Estimates for ideal, clean interfaces

Within ML-r²SCAN+rVV10, a film of cobalt(II) fluoride (101) on barium molybdate (101) is found to have a work of separation per unit area of 0.73 J m⁻².

Within ML-r²SCAN+rVV10, a film of yttrium monoselenide (100) on CoGa$_3$ (001) is found to have a work of separation per unit area of 1.89 J m⁻².

a film of Ir$_2$Si (010) on LiAlGe (110) was studied in ML-r²SCAN+rVV10 (remark: this method failed a lab check: work of separation), where its work of separation per unit area equals 2.86 J m⁻².

Within ML-r²SCAN+rVV10, I4/mmm NbPd3(001) on I4/mmm Sr3Ti2O7(001) (remark: this method failed a lab check: work of separation) is found to have a work of separation per unit area of 2.63 J m⁻².